| formula | symmetry | theory | lowest plasma frequency [eV] |
|---|---|---|---|
| tetragonal CeGa2Al2 | No. 139 | ML-DFT (r2SCAN) | 4.16 |
| tetragonal SmPd4Au4 | No. 139 | ML-DFT (r2SCAN) | 4.57 |
| Ru2SiB2 | Cmmm | ML-DFT (r2SCAN) | 3.25 |
| triclinic ordered YSe1.75S0.25 | No. 1 | ML-DFT (r2SCAN) | 0.08 |
| monoclinic Fe2CoIrPd3Ru2 | No. 12 | ML-DFT (r2SCAN) | 2.72 |
| Ba3SrYPt5 | I-42d | ML-DFT (r2SCAN) | 3.07 |
| orthorhombic CaVZnGa2 | No. 44 | ML-DFT (r2SCAN) | 1.72 |
| trigonal MgAl2Zn3Si2 | No. 156 | ML-DFT (r2SCAN) | 4.77 |
| LaGaTa2 | Amm2 | ML-DFT (r2SCAN) | 2.38 |
| rhombohedral BaCu2Au4Ge | No. 166 | ML-DFT (r2SCAN) | 2.47 |
| tetragonal TaPtAl | No. 107 | ML-DFT (r2SCAN) | 3.35 |
| monoclinic Mg3PdGa3 | No. 12 | ML-DFT (r2SCAN) | 4.01 |
| rhombohedral Mg10AlZn3 | No. 146 | ML-DFT (r2SCAN) | 4.90 |
| triclinic Ca2La4In12Ni3Pd6 | No. 1 | ML-DFT (r2SCAN) | 2.11 |
| orthorhombic BaPt3In6 | No. 59 | ML-DFT (r2SCAN) | 2.67 |
| TaP3Fe8 | R3m | ML-DFT (r2SCAN) | 2.09 |
| orthorhombic Zr3Zn2Ga | No. 65 | ML-DFT (r2SCAN) | 3.02 |
| monoclinic MgAu7Sb2 | No. 12 | ML-DFT (r2SCAN) | 4.69 |
| rhombohedral Ba3Pt7Ni2 | No. 166 | ML-DFT (r2SCAN) | 1.77 |
| LaRuZn2 | Pnma | ML-DFT (r2SCAN) | 2.21 |
| orthorhombic Y5RuRh2 | No. 55 | ML-DFT (r2SCAN) | 2.05 |
| orthorhombic SrCuPd4 | No. 63 | ML-DFT (r2SCAN) | 2.88 |
| orthorhombic Ti2TaCu3 | No. 74 | ML-DFT (r2SCAN) | 2.91 |
| Ca2Nb9Ni2C8N4 | Cmcm | ML-DFT (r2SCAN) | 1.15 |